Estimates for ideal, clean interfaces

Calculations on Na(110) [Im$\bar{3}$m] with a W(110) [Pm$\bar{3}$n] overlayer with ML-estimated r²SCAN+rVV10 yield a work of separation per unit area of 1.5 J/m^2.

Calculations on Os(10$\bar{1}$0) [P6$_3$/mmc] with a Cu(110) [Fm$\bar{3}$m] overlayer with ML-estimated r²SCAN+rVV10 yield a work of separation per unit area of 4 J/m^2.

With ML-estimated r²SCAN+rVV10, we obtain for Fm-3m ScSb(100) on P42/nmc HfO2(001) (remark: this method failed a lab check: work of separation) a work of separation per unit area of 0.6 J/m^2.

Calculations on LiBr(100) [Fm$\bar{3}$m] with a TaNi$_2$(001) [I4/mmm] overlayer with ML-estimated r²SCAN+rVV10 (remark: this method failed a lab check: work of separation) yield a work of separation per unit area of 0.6 J/m^2.

Calculations on I4/mmm Pt2Si(100) on P4/mmm FePd(001) with ML-estimated r²SCAN+rVV10 yield a work of separation per unit area of 3.8 J/m^2.

With ML-estimated r²SCAN+rVV10, we obtain for Fm-3m Cu(110) on Pnma Ni2Ge(100) a work of separation per unit area of 3 J/m^2.

Calculations on Pt$_3$Sn(111)/4H-structured SiC(11$\bar{2}$0) with ML-estimated r²SCAN+rVV10 (remark: this method failed its lab check) yield an interface separation energy of 3.3 J/m^2.

Calculations on V$_5$Si$_3$(110) [I4/mcm] with a Cu(110) [Fm$\bar{3}$m] overlayer with ML-estimated r²SCAN+rVV10 yield a work of separation per unit area of 3.6 J/m^2.

Calculations on Si(111) [Fd$\bar{3}$m] with a NiB(010) [Cmcm] overlayer with ML-estimated r²SCAN+rVV10 (remark: this method failed a lab check: work of separation) yield a work of separation per unit area of 2.5 J/m^2.

Calculations on Cs$_2$ZrCl$_6$(110) [Fm$\bar{3}$m] with a SiC(110) [F$\bar{4}$3m] overlayer with ML-estimated r²SCAN+rVV10 yield a work of separation per unit area of 0.7 J/m^2.

With ML-estimated r²SCAN+rVV10, we obtain for PtS(001) [P4$_2$/mmc] with a SrTe(100) [Fm$\bar{3}$m] overlayer a work of separation per unit area of 0.4 J/m^2.

With ML-estimated r²SCAN+rVV10, we obtain for CdO(100) [Fm$\bar{3}$m] with a SrTe(100) [Fm$\bar{3}$m] overlayer a work of separation per unit area of 0.8 J/m^2.

With ML-estimated r²SCAN+rVV10, we obtain for DyH$_2$(110) [Fm$\bar{3}$m] with a Co(0001) [P6$_3$/mmc] overlayer a work of separation per unit area of 2.1 J/m^2.

With ML-estimated r²SCAN+rVV10, we obtain for ErNiSb(110) [F$\bar{4}$3m] with a VTc(100) [Pm$\bar{3}$m] overlayer (remark: this method failed a lab check: work of separation) a work of separation per unit area of 3.2 J/m^2.

With ML-estimated r²SCAN+rVV10, we obtain for Ca$_2$PI(0001) [R$\bar{3}$m] with a Pt(111) [Fm$\bar{3}$m] overlayer (remark: this method failed a lab check: work of separation) a work of separation per unit area of 0.7 J/m^2.

Calculations on Fm-3m Co2MnSi(110) on P42/mnm IrO2(100) with ML-estimated r²SCAN+rVV10 yield a work of separation per unit area of 3.1 J/m^2.

Calculations on Co$_2$MnGa(110) [Fm$\bar{3}$m] with a TmAu(110) [Pm$\bar{3}$m] overlayer with ML-estimated r²SCAN+rVV10 yield a work of separation per unit area of 3 J/m^2.

With ML-estimated r²SCAN+rVV10, we obtain for Ru(0001)/B-terminated MgB$_2$(0001) (remark: this method has passed no lab check, and failed one on pairs that react) an interface separation energy of 5.7 J/m^2.

Calculations on Al(001) on Mo2N(100) (anti-anatase structure) with ML-estimated r²SCAN+rVV10 (remark: this method has passed no lab check, and failed one on pairs that react) yield an interface separation energy of 2.9 J/m^2.

Calculations on YMg(111) [Pm$\bar{3}$m] with a FePt(100) [P4/mmm] overlayer with ML-estimated r²SCAN+rVV10 yield a work of separation per unit area of 3.6 J/m^2.

Calculations on I4/mmm HfH2(101) on Pm-3m LiTl(100) with ML-estimated r²SCAN+rVV10 yield a work of separation per unit area of 1.4 J/m^2.

With ML-estimated r²SCAN+rVV10, we obtain for HfGe$_2$(010) [Cmcm] with a Ti$_3$AlN(110) [Pm$\bar{3}$m] overlayer a work of separation per unit area of 3.8 J/m^2.

With ML-estimated r²SCAN+rVV10, we obtain for NaBr(110) [Fm$\bar{3}$m] with a V$_2$C(110) [Pbcn] overlayer (remark: this method failed a lab check: work of separation) a work of separation per unit area of 0.9 J/m^2.

With ML-estimated r²SCAN+rVV10, we obtain for SrO$_2$(001) [I4/mmm] with a Rb$_2$TeCl$_6$(100) [Fm$\bar{3}$m] overlayer a work of separation per unit area of 0.2 J/m^2.